Estimates from a network trained on simulations for known or invented materials (not first-principles results)

K₈Mg₆GeTe₁₂ in P3̄1m, no. 162; ML-r2SCAN meta-GGA; high-frequency dielectric constant: 5.3